At the ML-r2SCAN+rVV10 with HSE06 band edges level, P-62m SrP(10-10) on P-3m1 MgO2H2(0001) shows a hole barrier from SrP into MgO2H2 of 4.8 eV. According to ML-r2SCAN+rVV10, Sr2RuSi18H18Cl6 (P-3, no. 147) has a modulus of rigidity (G) of 17 GPa. At the ML-DFT-HSE06 level, NiRh2O4 (I4_1/amd, no. 141) shows an estimated bandgap energy of 2.5 eV. At the ML-r2SCAN+rVV10 level, the Ba2ZrO4(110)/Ge2Sb2Te5(0001) interface (remark: this method failed a lab check) shows a work per unit area to separate the interface into two free surfaces of 0.4 J m-2. At the ML-DFT-r2SCAN level, Ta3Be on amorphous HfO2 (remark: a learned potential made the glass; this method failed a lab check) shows an effective work function (EWF) of 3.7 eV. According to ML-r2SCANh, GdBi2Sb2Cl3O6 (P-1, no. 2) has an estimated bandgap energy of 3.5 eV. At the ML-r2SCAN+rVV10 level, amorphous In–Ge–Te (14 at.% In, 63 at.% Ge and 23 at.% Te) (remark: a learned potential made the glass) shows a Young modulus of 53 GPa. At the ML model of a learned potential level, amorphous SiTiAlON (18.6 at.% Si, 8.6 at.% Ti, 8.6 at.% Al, 57.7 at.% O and 6.4 at.% N) shows a mass density (ρ) of 2.7 g cm⁻³. According to ML-DFT-r2SCAN, SrAl2SnO6(01-15) (R32, no. 155) has an ionization energy of 6.2 eV. According to ML-r2SCAN+rVV10, Sr2BeS2F2 (Ibam, no. 72) has an estimated bandgap energy of 3.6 eV. According to ML-DFT-HSE06, the point defect Mo_As in Na3As (Fm-3m, no. 225) (remark: further charges may be stable) has a transition level ε(1+/0) measured from the VBM of 0.6 eV. At the ML-r2SCAN+D3 level, amorphous Si9Ga4Te72Se15 (remark: a learned potential made the glass) shows an estimated band gap E_g excluding band-tail states of 1.0 eV. According to ML-r2SCAN+rVV10 with HSE06 band edges, rhombohedral BaTiO3(11-20)/MgSiN2(010) has a hole barrier from BaTiO3 into MgSiN2 of -1.7 eV. At the ML-r2SCAN, over all directions level, AcBi2O4Cl (P4/mmm) shows a CBM effective mass of 0.3 m_0. According to ML-DFT-HSE06, CsTiSbO4 (P2_1/m, no. 11) has a clamped-ion dielectric permittivity ε(∞) of 3.3. According to ML-DFT-r2SCAN, SrLaSn4IrRh (Ima2) has a bulk modulus of 78 GPa.